README: all listed values are machine-learned estimates of what the stated method would give and should not be cited as calculations or measurements. Some random noise has been added.

Next is Ni occupying one B site with substitutional F on the As site as its nearest neighbour in zinc-blende BAs, where ML-HSE06 puts the neutral-pair binding energy at about 1.8 eV.
ML-HSE06 binding energy (energy released when two neutral defects form a neutral pair) for La at a site normally held by W as a nearest neighbour of the P-on-W substitution in monolayer WSe2: 1.4 eV.
The ML-HSE06 value of the defect-defect binding energy for interstitial N and the Cr_i defect side by side in Al2O3 (C2/m) (remark: all defects neutral) is 6.0 eV.
What does ML-HSE06 give for the defect-pair binding energy (all species neutral, positive for attraction) of the Cl_i defect in the first coordination shell of Mn at an interstitial site in SnO? about 0.09 eV.
The ML-HSE06 data give the pair binding energy (neutral charge states, negative if unbound) for a pair of adjacent defects in Ga2O3 (C2/m) comprising N substituting for O and Zr at a site normally held by Ga as about 2.15 eV.
If ML-HSE06 is used for a defect pair in ZnO (P63mc) with an interstitial Sc atom next to Pt on the Zn sublattice, the resulting complex binding energy (sum of the two neutral formation energies minus that of the neutral pair) is 3.98 eV.
For the Ag_i defect and an extra F atom between lattice sites side by side in Hf0.5Zr0.5O2 in hafnia's polar orthorhombic form, with Hf and Zr in alternate (001) planes, the ML-HSE06 neutral-pair binding energy (positive when the pair is more stable than its separate neutral parts) is about 4.0 eV.
The neutral-state binding energy obtained with ML-HSE06 for the V_Ti defect as a nearest neighbour of H substituting for O in anatase TiO2 is 3.29 eV.
Applied to zircon, ZrSiO4 containing the Mo interstitial and the Cr interstitial as nearest neighbours, ML-HSE06 gives the neutral complex binding energy as about 1.6 eV.
The ML-HSE06 complex binding energy (sum of the two neutral formation energies minus that of the neutral pair) for one Te atom in place of a host O atom adjacent to the Pt-on-Sr substitution in tetragonal SrTiO3 is about 2.1 eV.
Entry for the O adatom immediately neighbouring the As_Mo substitutional defect in monolayer MoS2 (remark: all defects neutral): ML-HSE06 pair binding energy = about 0.73 eV.
When the Mn_Sc substitutional defect as a nearest neighbour of a vacant Sc site in bixbyite Sc2O3 is treated with ML-HSE06, the neutral-pair binding energy (positive when the pair is more stable than its separate neutral parts) is 1.77 eV.
At the ML-HSE06 level, the pairwise binding energy for an extra B atom between lattice sites in the first coordination shell of the P_O substitutional defect in rock-salt MgO (remark: all defects neutral) is 4.67 eV.
At the ML-HSE06 level, the association energy (energy released on pairing, with all species neutral) for the Cl-on-P substitution adjacent to the Co interstitial in InP (F-43m) is 0.8 eV.
